Properties predicted by machine learning for known or invented materials:

With ML-DD-RSH-CAM, we obtain for Sb substituting for Mg (Sb$_{Mg}$) in cubic ordered Mg$_{0.75}$Zn$_{0.25}$O (space group Pm$\bar{3}$m, no. 221) (remark: further charges may be stable) a (+/0) level relative to the valence band maximum of 5.76 eV.
With ML-r2SCAN meta-GGA, we obtain for rhombohedral W$_2$Sr$_6$ON$_6$ (space group R$\bar{3}$, no. 148) a compression modulus of 77 GPa.
Calculations on non-crystalline In$_{0.41}$Si$_{0.39}$Te$_{0.2}$ with ML-r²SCAN+rVV10 (remark: a learned potential made the glass) yield a ρ of 5.22 g/cm³.
With ML-r2SCAN meta-GGA, we obtain for a-ZrO$_2$ with a Ni$_3$W overlayer (remark: a learned potential made the glass; this method failed a lab check) an eWF of 4.30 eV.
Calculations on tetragonal Sn$_8$Zn$_7$BaSb$_{16}$ (space group I$\bar{4}$, no. 82) with ML-HSEsol yield an estimated energy gap of 0.30 eV.
With ML-RPBE, we obtain for orthorhombic GdMg(001) (space group Cmme, no. 67) a DFT-RPBE adsorption energy E$_{ads}$ of S of -3.12 eV.
With ML-HSE06+SOC, we obtain for the Ga$_{0.8125}$Al$_{0.1875}$Sb$_{0.125}$P$_{0.875}$–MgS$_{1-x}$Se$_x$ (x = 0.5) heterointerface, pseudomorphic on GaAs(001) (remark: this method failed a lab check) a VBM of the first layer relative to the second layer of 1.88 eV.
With ML-r²SCAN+rVV10, we obtain for cubic Ti$_3$Te$_4$ (space group I$\bar{4}$3d, no. 220) a formation energy of -0.75 eV per atom.
With ML-r²SCAN+rVV10, we obtain for orthorhombic PbSr$_2$O$_4$ (space group Pbam, no. 55) (temperature: 300) an isotopically pure average lattice thermal conductivity at 300 K (r2SCAN, BTE) of 7.2 W/mK.
Calculations on BaSrTi$_2$O$_6$(100) [perovskite (110)] with a Ca$_3$SnO(110) overlayer with ML-r²SCAN+rVV10 with HSE06 band edges yield a VBM of the film relative to the substrate of 3.74 eV.
Calculations on the β-(Al$_x$Ga$_{1-x}$)$_2$O$_3$ (x = 0.625)–β-Al$_{0.25}$In$_{0.5}$Ga$_{1.25}$O$_3$ heterointerface, pseudomorphic on β-In$_{0.25}$Ga$_{1.75}$O$_3$($\bar{2}$01) with an ML model of a dielectric-dependent hybrid+SOC (remark: this method failed a lab check) yield a VBM of the first layer relative to the second layer of -0.50 eV.
Calculations on a neutral Sb vacancy (V$_{Sb}$) in triclinic Mo$_4$Sb$_2$O$_{17}$ (space group P$\bar{1}$, no. 2) (Sb-rich regime) with ML-r2SCAN meta-GGA yield an energy of formation of 9.48 eV.
Calculations on amorphous Zn76Sn20Al4 oxide with ML-r2SCAN meta-GGA (remark: a learned potential made the glass) yield an ε(0) of 13.5.
With ML-HSE06+D3, we obtain for orthorhombic CuBr$_2$ (space group Cmc2$_1$, no. 36) an estimated energy gap of 1.93 eV.
With ML-r2SCAN meta-GGA, we obtain for orthorhombic PdLa$_3$O(001) (space group Pnma, no. 62) a surface formation energy of 0.88 J/m^2.
With ML-r²SCAN+rVV10, we obtain for amorphous In14Se53Te33 (remark: a learned potential made the glass) a Young modulus of 21.1 GPa.
Calculations on a neutral Lu vacancy (V$_{Lu}$) in orthorhombic Lu$_2$Se$_2$S (space group Immm, no. 71) (Lu-rich regime) with ML-r²SCAN+rVV10 yield an energy of formation of 8.26 eV.
With an ML model of the study of a defect (r²SCAN, against HSE06's band edges), we obtain for interstitial O in Pb4Hf3TiO12 (space group I4mm) (remark: further charges may be stable) an energy of formation of the defect with the Fermi energy at the gap centre, in the growth limit that favours it of 1.33 eV.
With ML-r²SCAN+rVV10, we obtain for non-crystalline Se$_{0.76}$Sb$_{0.18}$Ge$_{0.06}$ (remark: a learned potential made the glass) a Young modulus of 16.2 GPa.
Calculations on Ag interstitial migration in tetragonal GaAg$_2$BSe$_4$ (space group I$\bar{4}$, no. 82) (ion charge: 2, path: the easiest) with ML-HSE06 on a learned potential's paths yield a migration energy ΔE$_m$ of 0.05 eV.
With ML-r2SCAN meta-GGA, we obtain for a single indium impurity atom in cubic Cr (space group Im$\bar{3}$m, no. 229) a heat of solution with respect to the pure elemental solute of 1.23 eV.
Calculations on Hf2NiGeSi (space group C2/m) with ML-r2SCAN meta-GGA yield an estimated energy gap of 0.00 eV.
With ML-r2SCAN meta-GGA, we obtain for In$_2$AsP(001) contacted by Nb$_5$Te$_4$ an interfacial energy σ of 0.42 J/m^2.
With ML-r2SCAN meta-GGA, we obtain for tetragonal ordered Cs$_{0.5}$K$_{0.5}$MgF$_3$ (space group P4/mmm, no. 123) a formation energy of -3.53 eV per atom.
With ML-HSE06 hybrid DFT, we obtain for orthorhombic NpCdNaTe$_3$ (space group Cmcm, no. 63) an estimated energy gap of 1.55 eV.
Calculations on orthorhombic SnCsI$_3$(001) (space group Pnma, no. 62) with ML-r²SCAN+rVV10 yield a surface formation energy of 0.20 J/m^2.
With ML-r²SCAN+rVV10, we obtain for a neutral S vacancy in Pb2P2S6 (space group P21/c) (S-rich) an energy of formation of 1.25 eV.
With ML-r2SCAN meta-GGA, we obtain for the (100) surface of Fe(SO4)(OH) (space group C2/c) a surface formation energy of 0.39 J/m^2.
Calculations on PaN(111) deposited on TeO$_2$(101) with ML-r²SCAN+rVV10 (remark: this method failed a lab check) yield an interface separation energy of 4.86 J/m^2.
Calculations on the La$_x$Bi$_{1-x}$LuO$_3$ (x = 0.5)–K$_{0.5}$Ag$_{0.5}$Ta$_{0.75}$Sb$_{0.25}$O$_3$ heterointerface, pseudomorphic on SrZrO$_3$(001) with an ML model of a dielectric-dependent hybrid+SOC (remark: this method failed a lab check) yield a VBM of the first layer relative to the second layer of 0.82 eV.
Calculations on bilayer Ni2LuTe2 with ML-r²SCAN+rVV10 (remark: this method failed a lab check) yield a separation work of 0.377 J/m^2.
Calculations on Sr3Cu2O4Br2 (space group Cm) with ML-r²SCAN+rVV10 (remark: without LO-TO splitting) yield a top zone-centre optical mode of 569 cm-1.